Approximate values from a learned model for possibly hypothetical materials (not simulated directly)

Within ML-r2SCAN+rVV10, a (021)-oriented MgSb2Te4 surface in C2/m is found to have a surface energy of 0.3 J m⁻².
La6Y2Bi2Te3Se3 in P2/m was studied in ML-r2SCAN, where its E_form equals -1.8 eV atom⁻¹.
a-Si0.52B0.4Ti0.08O1.8 was studied in ML-r2SCAN+rVV10 (remark: a learned potential made the glass), where its material density equals 2.2 g/cm³.
Within ML-r2SCAN, Li2SnO3 in C2/c is found to have a low-frequency dielectric constant of 20.
Within ML-r2SCAN, CoCu13NiAs2Rh4Pb3 in R3 is found to have a shear modulus G of 37 GPa.
Within ML-r2SCAN with HSE06 band edges, Ca on Ba's site in Ba2Sn3O8 in C2/m (remark: further charges may be stable) is found to have an acceptor ionization energy (0/1-) of 4.3 eV.
Ba4SnTi3O12 in I4mm was studied in ML-r2SCAN, where its E_form equals -3.2 eV atom⁻¹.
the Be(0001)–YTaO4(−111) (M′-fergusonite structure) interface was studied in ML-r2SCAN+rVV10 (remark: this method failed a lab check), where its W_sep equals 0.9 J m⁻².
HfN on Si(001) was studied in ML-r2SCAN with HSE06 band edges (remark: this method failed a lab check), where its n-type Schottky barrier equals 0.5 eV.
NbGa3 on ZnO(0001) was studied in ML-r2SCAN with HSE06 band edges (remark: this method failed a lab check), where its n-type Schottky barrier equals 0.0 eV.
Within ML-r2SCAN+rVV10, a NiMnSb(100) [F-43m]/Si(100) [Fd-3m] stack, coincidence cell 4 (remark: this method failed a lab check) is found to have a W_sep of 3.1 J m⁻².
Within ML-HSE06 on a learned potential's paths, v_O migration in BaCdAgPd4SO2 in P3m1 (ion charge: -2, path: the easiest) is found to have a migration energy barrier of 1.3 eV.